| formula | symmetry | case | method | remark | result |
|---|---|---|---|---|---|
| Al<sub>0.625</sub>In<sub>0.375</sub>As/Ga<sub>0.5</sub>In<sub>0.5</sub>As heterojunction on In<sub>0.1875</sub>Ga<sub>0.8125</sub>As(110) | - | - | ML-HSE06 with spin–orbit coupling | this method failed a lab check | valence-band offset (In<sub>0.375</sub>Al<sub>0.625</sub>As minus In<sub>0.5</sub>Ga<sub>0.5</sub>As) -0.37 eV |
| AlAs/Ga<sub>0.5625</sub>Al<sub>0.4375</sub>As heterojunction on AlAs<sub>0.9375</sub>P<sub>0.0625</sub>(001) | - | - | ML-HSE06 with spin–orbit coupling | this method failed a lab check | conduction-band offset (Al<sub>0.4375</sub>Ga<sub>0.5625</sub>As minus AlAs) 0.27 eV |
| TiCr<sub>2</sub>/c-BN (110) interface | - | - | ML-r2SCAN with HSE06 band edges | this method failed a lab check | E<sub>c</sub> − E<sub>F</sub> at the interface 3.14 eV |
| GaSb/Al<sub>0.9375</sub>In<sub>0.0625</sub>As heterojunction on InP(110) | - | - | ML-HSE06 with spin–orbit coupling | this method failed a lab check | valence-band offset (GaSb minus In<sub>0.0625</sub>Al<sub>0.9375</sub>As) 1.32 eV |
| V (110) (Im-3m) contact to Bi<sub>4</sub>Si<sub>3</sub>O<sub>12</sub> (100) (I-43d) | - | - | ML-r2SCAN+rVV10 with HSE06 band edges | this method failed a lab check | E<sub>c</sub> − E<sub>F</sub> at the interface 2.16 eV |
| rhombohedral CdGa<sub>4</sub>As<sub>4</sub>S | R3m | - | ML-r2SCAN | - | E<sub>f</sub> -0.52 eV/atom |
| amorphous Al–Ti–B–O (23.9 at.% Al, 10.6 at.% Ti, 3.4 at.% B and 62.1 at.% O) | - | - | ML-r2SCAN | a learned potential made the glass | ε<sub>s</sub> 12.1 |
| (0001)-oriented hexagonal La<sub>2</sub>BiS surface | P6<sub>3</sub>/mmc | - | ML-r2SCAN | - | work function φ 3.70 eV |
| DyH<sub>2</sub> (111) (Fm-3m) contact to BaTiO<sub>3</sub> (110) (P4mm) | - | - | ML-r2SCAN+rVV10 with HSE06 band edges | this method failed a lab check; 4f levels left out | E<sub>c</sub> − E<sub>F</sub> at the interface -0.01 eV |
| amorphous Pb–In–Sn–O (22.6 at.% Pb, 15.2 at.% In, 5.6 at.% Sn and 56.6 at.% O) | - | - | ML-r2SCAN+rVV10 | a learned potential made the glass | E-modulus 47.7 GPa |
| Cu16In7GaO32 | Pmmn | - | ML-r2SCAN | - | E<sub>f</sub> -1.06 eV/atom |
| trigonal HfSe<sub>2</sub> | P-3m1 | hafnium-site niobium | ML-r2SCAN+rVV10 with HSE06 band edges | further charges may be stable | charge-state transition level (+/0) referenced to the VBM 0.48 eV |
| Sr3Rh3Ga2 | C2 | - | ML-r2SCAN | - | E<sub>f</sub> -0.55 eV/atom |
| orthorhombic CsPOF<sub>4</sub> | Pnma | - | ML-r2SCAN | - | effective mass (holes) 20.6 m_e |
| amorphous CoZrB (atomic ratio Co:Zr:B = 81:11:8) | - | - | ML-r2SCAN | a learned potential made the glass | ΔE<sub>f</sub> 0.00 eV/atom |
| (0001)-oriented trigonal La<sub>4</sub>Be<sub>61</sub>Si<sub>6</sub> surface | P321 | - | ML-r2SCAN | - | work function φ 4.20 eV |
| tetragonal Hf<sub>5</sub>Zr<sub>4</sub>Fe<sub>24</sub>Sn<sub>3</sub>Rh<sub>12</sub> | P4/mmm | - | ML-r2SCAN | - | shear modulus 71 GPa |
| monoclinic SrZn<sub>4</sub>S<sub>5</sub> | C2/m | - | ML-r2SCAN | without LO-TO splitting | maximum zone-center phonon frequency (no LO-TO splitting) 362 cm^-1 |
| Ge dissolved in Cu at 750 K | - | - | ML-r2SCAN | - | GB segregation free energy -0.38 eV |
| a-Mg<sub>0.7</sub>Hf<sub>0.3</sub>O<sub>1.3</sub> gate dielectric on monolayer MoSe<sub>2</sub> | - | - | ML-r2SCAN with hybrid band edges | a learned potential made the glass; this method failed a lab check | conduction-band offset (Mg<sub>0.7</sub>Hf<sub>0.3</sub>O<sub>1.3</sub> minus MoSe<sub>2</sub>) 2.64 eV |
| trigonal Mg<sub>3</sub>Ga<sub>2</sub> | P-3m1 | - | ML-PBEsol | - | bulk resistivity at room temperature 15.2 micro-ohm cm |
| triclinic K<sub>2</sub>Na<sub>4</sub>AlO<sub>3</sub> | P-1 | - | ML-r2SCAN | - | shear modulus 5.8 GPa |
| Sb | C2/m | dilute Ti solute | ML-r2SCAN+rVV10 | - | solution energy relative to the elemental solute 0.35 eV |
| Cu (001) on top of spinel-structured MgGa<sub>2</sub>O<sub>4</sub> (001) | - | - | ML-r2SCAN+rVV10 | this method failed a lab check | work of separation 0.93 J/m2 |